# Learned estimates of DFT results for real and hypothetical materials

With ML-r2SCAN+rVV10, we obtain for amorphous Ge20Sn35Se25Te20 (remark: a learned potential made the glass) an average bond length of 2.73 Å.
With ML-r2SCAN+rVV10, we obtain for melt-quenched amorphous La56O10Y34 (mass density 2.310 g cm⁻³) (remark: a learned potential made the glass) an average bond length of 3.00 Å.
With ML-r2SCAN+rVV10, we obtain for melt-quenched amorphous Ta0.55Zr0.23Si0.22O2.275 (remark: a learned potential made the glass) an average bond length of 1.94 Å.
With ML-r2SCAN+rVV10, we obtain for amorphous Hf60Ta17Nb16La7 oxide (remark: a learned potential made the glass) an average bond length of 2.10 Å.
With ML-r2SCAN+rVV10, we obtain for melt-quenched amorphous C0.43H0.32Si0.15B0.1 (mass density 2.512 g cm⁻³) (remark: a learned potential made the glass) an average bond length of 1.73 Å.
Calculations on amorphous Co55Ga14Ta11Fe20 with ML-DFT-r2SCAN (remark: a learned potential made the glass) yield an average bond length of 2.60 Å.
With ML-r2SCAN+rVV10, we obtain for melt-quenched amorphous H35Ta65 (mass density 2.788 g cm⁻³) (remark: a learned potential made the glass) an average bond length of 2.23 Å.
With ML-r2SCAN+rVV10, we obtain for melt-quenched amorphous La0.55Mg0.45O1.275 (remark: a learned potential made the glass) an average bond length of 2.30 Å.
With ML-r2SCAN+rVV10, we obtain for amorphous Ba75Hf21Zr4 oxide (remark: a learned potential made the glass) an average bond length of 2.56 Å.
With ML-r2SCAN+rVV10, we obtain for melt-quenched amorphous Lu0.51Sn0.25Ga0.24O1.625 (remark: a learned potential made the glass) an average bond length of 2.12 Å.
Calculations on melt-quenched amorphous Al0.77Hf0.14Zr0.09O1.615 with ML-r2SCAN+rVV10 (remark: a learned potential made the glass) yield an average bond length of 1.90 Å.
With ML-r2SCAN+rVV10, we obtain for melt-quenched amorphous Sc0.41P0.35Ta0.24O2.09 (remark: a learned potential made the glass) an average bond length of 1.92 Å.
Calculations on a-Co35Fe50Y15 with ML-DFT-r2SCAN (remark: a learned potential made the glass) yield an average bond length of 2.71 Å.
Calculations on melt-quenched amorphous Ge24Si18Te58 with ML-r2SCAN+rVV10 (remark: a learned potential made the glass) yield an average bond length of 2.61 Å.
With ML-r2SCAN+rVV10, we obtain for melt-quenched amorphous B36C11N53 (mass density 2.139 g cm⁻³) (remark: a learned potential made the glass) an average bond length of 1.45 Å.
With ML-r2SCAN+rVV10, we obtain for melt-quenched amorphous La0.58Sc0.42O1.5 (remark: a learned potential made the glass) an average bond length of 2.33 Å.
With ML-r2SCAN+rVV10, we obtain for melt-quenched amorphous Se52Te34Zn14 (remark: a learned potential made the glass) an average bond length of 2.54 Å.
Calculations on melt-quenched amorphous Ti0.6Si0.4O2 with ML-r2SCAN+rVV10 (remark: a learned potential made the glass) yield an average bond length of 1.80 Å.
With ML-r2SCAN+rVV10, we obtain for melt-quenched amorphous Zn0.61Al0.22Si0.17O1.28 (remark: a learned potential made the glass) an average bond length of 1.88 Å.
Calculations on melt-quenched amorphous S24Sb5Se71 with ML-r2SCAN+rVV10 (remark: a learned potential made the glass) yield an average bond length of 2.33 Å.
With ML-r2SCAN+rVV10, we obtain for melt-quenched amorphous Si0.61Al0.29Zr0.1O1.855 (remark: a learned potential made the glass) an average bond length of 1.72 Å.
Calculations on melt-quenched amorphous Zr0.49Ta0.43Al0.08O2.175 with ML-r2SCAN+rVV10 (remark: a learned potential made the glass) yield an average bond length of 2.05 Å.
Calculations on melt-quenched amorphous Al0.54B0.38Si0.08O1.54 with ML-r2SCAN+rVV10 (remark: a learned potential made the glass) yield an average bond length of 1.67 Å.
Calculations on amorphous Mg70B30 oxide with ML-r2SCAN+rVV10 (remark: a learned potential made the glass) yield an average bond length of 1.89 Å.
With ML-r2SCAN+rVV10, we obtain for amorphous Hf70Lu21Al9 oxynitride with 31% N (remark: a learned potential made the glass) an average bond length of 2.13 Å.
Calculations on melt-quenched amorphous H5Nb28P67 (mass density 1.639 g cm⁻³) with ML-r2SCAN+rVV10 (remark: a learned potential made the glass) yield an average bond length of 2.30 Å.
With ML-r2SCAN+rVV10, we obtain for melt-quenched amorphous La0.63Nb0.26Al0.11O1.76 (remark: a learned potential made the glass) an average bond length of 2.32 Å.
With ML-r2SCAN+rVV10, we obtain for amorphous Ga36In30Zn28Sb6 oxide (remark: a learned potential made the glass) an average bond length of 2.01 Å.
With ML-r2SCAN+rVV10, we obtain for amorphous Hf71Nb21Zr8 oxide (remark: a learned potential made the glass) an average bond length of 2.09 Å.
Calculations on melt-quenched amorphous As6Sb3Si91 with ML-r2SCAN+rVV10 (remark: a learned potential made the glass) yield an average bond length of 2.45 Å.
With ML-r2SCAN+rVV10, we obtain for melt-quenched amorphous Hf0.57La0.43OxNy (N/(N+O) = 0.41) (remark: a learned potential made the glass) an average bond length of 2.30 Å.
With ML-DFT-r2SCAN, we obtain for a-Al5Fe86K9 (remark: a learned potential made the glass) an average bond length of 2.72 Å.